Machine-learning estimates, not calculations

## film of cubic Si (110) on trigonal MgO2H2 (0001)
ML-predicted r2SCAN+rVV10 results
W_sep: 0.3 J/m^2

## film of trigonal Ni2In3 (10-10) on trigonal BaMg2As2 (0001)
ML-predicted r2SCAN+rVV10 results
remark: this method failed a lab check: work of separation
W_sep: 1.4 J/m^2

## film of orthorhombic Na3AgO2 (001) on cubic NaCl (100)
ML-predicted r2SCAN+rVV10 results
W_sep: 0.5 J/m^2

## film of orthorhombic Ag2BaSnSe4 (001) on cubic RbHgF3 (100)
ML-predicted r2SCAN+rVV10 results
W_sep: 1.1 J/m^2

## film of tetragonal Ti5Te4 (110) on trigonal Ta2C (01-11)
ML-predicted r2SCAN+rVV10 results
W_sep: 1.8 J/m^2

## film of cubic Mo3Ga (110) on cubic BaO (100)
ML-predicted r2SCAN+rVV10 results
remark: this method failed a lab check: work of separation
W_sep: 1.8 J/m^2

## film of orthorhombic Cu3Ge (100) on monoclinic NbSb2 (10-1)
ML-predicted r2SCAN+rVV10 results
W_sep: 1.3 J/m^2

## In (101)/WO2 (100) (tugarinovite structure) interface
ML-predicted r2SCAN+rVV10 results
remark: this method has passed no lab check, and failed one on pairs that react
W_sep: 1 J/m^2

## film of rhombohedral BaGeF6 (11-20) on orthorhombic BaZnOS (110)
ML-predicted r2SCAN+rVV10 results
W_sep: 0.4 J/m^2

## film of cubic Nb (111) on monoclinic CaAl4O7 (100)
ML-predicted r2SCAN+rVV10 results
remark: this method failed a lab check: work of separation
W_sep: 1.4 J/m^2

## film of hexagonal WC (10-10) on cubic TaIr3 (111)
ML-predicted r2SCAN+rVV10 results
W_sep: 5 J/m^2

## film of tetragonal NbP (103) on cubic Ca3SnO (110)
ML-predicted r2SCAN+rVV10 results
remark: this method failed a lab check: work of separation
W_sep: 1.3 J/m^2

## film of orthorhombic LaInO3 (100) on tetragonal AlGaAs2 (112) [zincblende (110)]
ML-predicted r2SCAN+rVV10 results
W_sep: 1.6 J/m^2

## film of tetragonal Mn2Au (110) on cubic Ca3SnO (110)
ML-predicted r2SCAN+rVV10 results
remark: this method failed a lab check: work of separation
W_sep: 1 J/m^2

## film of tetragonal PtS (100) on cubic Li2S (111)
ML-predicted r2SCAN+rVV10 results
W_sep: 1.2 J/m^2

## film of orthorhombic PtGe (001) on trigonal La2O3 (01-11)
ML-predicted r2SCAN+rVV10 results
remark: this method failed a lab check: work of separation
W_sep: 1.1 J/m^2

## film of rhombohedral Ni3Se2 (01-12) on orthorhombic W2C (101)
ML-predicted r2SCAN+rVV10 results
W_sep: 3 J/m^2

## P4132 Ta3Al2C(100) on R-3m LiPb(10-11)
ML-predicted r2SCAN+rVV10 results
W_sep: 2.1 J/m^2

## Pbcn Mo2C(010) on Cmmm Ta5B6(010)
ML-predicted r2SCAN+rVV10 results
W_sep: 5.5 J/m^2

## P63/mmc SrAgP(10-12) on Pnma GeSe(100)
ML-predicted r2SCAN+rVV10 results
W_sep: 0.9 J/m^2

## I4/mmm BaO2(001) on R-3m RbLaO2(10-14)
ML-predicted r2SCAN+rVV10 results
W_sep: 0.9 J/m^2

## Cmcm Fe3Al2Si4(001) on Pbca ZnSb(010)
ML-predicted r2SCAN+rVV10 results
remark: this method failed a lab check: work of separation
W_sep: 1.8 J/m^2

## film of cubic ErMg (110) on cubic ZrB12 (110)
ML-predicted r2SCAN+rVV10 results
W_sep: 4.2 J/m^2

## Zr (0001)/MoO2 (−101) (tugarinovite structure) interface
ML-predicted r2SCAN+rVV10 results
remark: this method has passed no lab check, and failed one on pairs that react
W_sep: 4 J/m^2